# Properties predicted by machine learning for real and hypothetical materials (not first-principles results)

crystal  space group  system  method  remark  result
Hg₅Zn₂Be₃Te₆Se₄  Pmn2₁, no. 31  -  ML-r2SCAN+rVV10  -  me* 0.107 m_0
P63/mmc GaS(0001) on P4/nmm ThOS(001)  -  -  ML-r2SCAN+rVV10 with HSE06 band edges  -  VBO (GaS − ThOS) 0.57 eV
InMg₂SbN₄  Pmn2₁, no. 31  absolute temperature 300 K  ML-r2SCAN meta-GGA  -  lattice thermal conductivity κl in the absence of isotopic disorder 50 W/(m·K)
Mn₃GdPr₂N₆  I4₁32, no. 214  -  ML-r2SCAN meta-GGA  4f levels left out  predicted E_gap 0.00 eV